Estimates from a network trained on simulations (not calculations)

Ir8Al2Sn (#12)
functional: ML-r2SCAN meta-GGA
Im ε_inter at ħω = 0.75 eV: 56

UB2C (#166)
functional: ML-r2SCAN meta-GGA
Im ε_inter at ħω = 0.75 eV: 36.2

La5Ru4Cu (#123)
functional: ML-r2SCAN meta-GGA
Im ε_inter at ħω = 0.75 eV: 44.0

Ba3Mg2Pd2Au7 (#74)
functional: ML-r2SCAN meta-GGA
Im ε_inter at ħω = 0.75 eV: 36.4

LaMn2AlZnNi10 (#166)
functional: ML-r2SCAN meta-GGA
Im ε_inter at ħω = 0.75 eV: 60

Y4CuAsSe2 (#10)
functional: ML-r2SCAN meta-GGA
Im ε_inter at ħω = 0.75 eV: 28.1

MoVGaN (#186)
functional: ML-r2SCAN meta-GGA
Im ε_inter at ħω = 0.75 eV: 45.1

Sr2PtAgAl6 (#12)
functional: ML-r2SCAN meta-GGA
Im ε_inter at ħω = 0.75 eV: 37.9

Ti2Rh6H (Fm-3m)
functional: ML-r2SCAN meta-GGA
Im ε_inter at ħω = 0.75 eV: 42.3

Ru5Al4Zn (#123)
functional: ML-r2SCAN meta-GGA
Im ε_inter at ħω = 0.75 eV: 14.7

Nb3AsS6 (#182)
functional: ML-r2SCAN meta-GGA
Im ε_inter at ħω = 0.75 eV: 8.7

RuMn2 (#227)
functional: ML-r2SCAN meta-GGA
Im ε_inter at ħω = 0.75 eV: 61

Sn4Se4S (P21/m)
functional: ML-r2SCAN meta-GGA
Im ε_inter at ħω = 0.75 eV: 6.5

Ce3CoB (#221)
functional: ML-r2SCAN meta-GGA
Im ε_inter at ħω = 0.75 eV: 52

Sr3PrTl5Zn11 (#63)
functional: ML-r2SCAN meta-GGA
Im ε_inter at ħω = 0.75 eV: 52

SrRhAu4 (#12)
functional: ML-r2SCAN meta-GGA
Im ε_inter at ħω = 0.75 eV: 42.1

Ca4Sc2GePt4Au (#25)
functional: ML-r2SCAN meta-GGA
Im ε_inter at ħω = 0.75 eV: 34.2

Tm2Ru2Ga (#71)
functional: ML-r2SCAN meta-GGA
Im ε_inter at ħω = 0.75 eV: 42.1

Y3ScAl11Ni7 (#156)
functional: ML-r2SCAN meta-GGA
Im ε_inter at ħω = 0.75 eV: 44.7

CaPtMg2Cu (#44)
functional: ML-r2SCAN meta-GGA
Im ε_inter at ħω = 0.75 eV: 46.9

OPd2Al3 (#191)
functional: ML-r2SCAN meta-GGA
Im ε_inter at ħω = 0.75 eV: 29.6

InFe3Co2GeRu (Cmmm)
functional: ML-r2SCAN meta-GGA
Im ε_inter at ħω = 0.75 eV: 32.0

Sr2La3Zn2Pt (#42)
functional: ML-r2SCAN meta-GGA
Im ε_inter at ħω = 0.75 eV: 51

Li3Sm4CuBiC2S9 (#187)
functional: ML-r2SCAN meta-GGA
Im ε_inter at ħω = 0.75 eV: 1.65

Zr6Bi2Sb3Te (#12)
functional: ML-r2SCAN+rVV10
Im ε_inter at ħω = 0.75 eV: 28.7

Nb2CrRh (#123)
functional: ML-r2SCAN meta-GGA
Im ε_inter at ħω = 0.75 eV: 57

Tb2ZrAs2 (#127)
functional: ML-r2SCAN meta-GGA
Im ε_inter at ħω = 0.75 eV: 27.4

Ca2Ni4InMg3 (#115)
functional: ML-r2SCAN meta-GGA
Im ε_inter at ħω = 0.75 eV: 48.9

Sr5AgZn2 (I4/mcm)
functional: ML-r2SCAN meta-GGA
Im ε_inter at ħω = 0.75 eV: 46.2

Rh2Ir3Pt2 (#65)
functional: ML-r2SCAN meta-GGA
Im ε_inter at ħω = 0.75 eV: 127

In2Cu2Ag7Hg2Au2 (#216)
functional: ML-r2SCAN meta-GGA
Im ε_inter at ħω = 0.75 eV: 61

Sr2Zn3YIn4 (#115)
functional: ML-r2SCAN meta-GGA
Im ε_inter at ħω = 0.75 eV: 31.9